Estimated by a model fitted to DFT

| Formula | Space group | Case | Method | Remark | Ε(0/-1) referenced to the valence band edge [eV] |
|---|---|---|---|---|---|
| h-BN | P63/mmc | Sb on B's site next to interstitial H | surrogate HSE06 | shallow levels aren't counted | 4.22 |